formula; symmetry; system; functional; remark; result
a-Si0.53P0.47O2.23; -; -; ML-r²SCAN+rVV10; a learned potential made the glass; density 2.38 g/cm³
Y(0001) deposited on LaAlO3(11−20) (rhombohedral perovskite structure); -; -; ML-r²SCAN+rVV10 with HSE06 band edges; -; Schottky barrier height for electrons 0.86 eV
AlTi in contact with a-HfO2, interfacial oxygen 4.5 nm⁻²; -; -; ML-r2SCAN; "a learned potential made the glass; this method failed a lab check"; WF_eff 3.72 eV
amorphous silicon-carbon-hydrogen (28 at.% Si, 47 at.% C and 25 at.% H, 2.037 g/cc); -; -; ML-r²SCAN+rVV10; a learned potential made the glass; Young's modulus (Y) 137 GPa
Ba5SrS6; C2/m; strontium-site lithium (Li_Sr); ML-HSE06; further charges may be stable; (0/-1) thermodynamic transition level above the valence band edge 0.44 eV
LaNiIrGa2; P4/nmm; (112) surface; ML-r2SCAN; -; r²SCAN ΔE_ads(H) -0.81 eV
a-Ti0.54Al0.24Si0.22O1.88; -; -; ML-r2SCAN; a learned potential made the glass; formation energy per atom -2.97 eV atom⁻¹
a-Ge0.43Si0.35Se0.22; -; -; ML-r²SCAN with HSE06's shift; "a learned potential made the glass; this method failed a lab check"; estimated Tauc band gap 0.87 eV
SrSn3Te2Se2; P213; neutral Se vacancy, Se-rich; ML-r²SCAN+rVV10; -; formation enthalpy 2.50 eV
Si0.625Ge0.3125Sn0.0625/Si0.8125Ge0.09375Sn0.09375 heterojunction, coherently strained to (001)-oriented Si0.25Ge0.75; -; -; ML-HSE06+SOC; this method failed a lab check; conduction band lineup (second layer measured from the first layer) -0.11 eV
Sr2Fe2N3; Cmce; -; ML-r2SCAN; -; free-carrier plasma frequency 1.10 eV
MnSbIr6(0001); P63/mmc; -; ML-r2SCAN; -; E_vac − EF 4.84 eV
In0.25Ga0.75As0.3125P0.6875/Al0.6875Ga0.3125As0.9375P0.0625 heterojunction, coherently strained to (001)-oriented InP; -; -; ML-HSE06+SOC; this method failed a lab check; valence band lineup (first layer measured from the second layer) 0.17 eV
C6O2Br4; P21/c; (100) surface; ML-r²SCAN+rVV10; -; valence band maximum below the vacuum level 6.26 eV
Ni3VO4(SbO4); C2/m; -; ML-HSE06; -; electronic part of the relative permittivity (εel) 4.20
Ta2AlC on β-Ga2O3(-201); -; -; ML-r²SCAN with HSE06 band edges; this method failed a lab check; Schottky barrier height for electrons -0.28 eV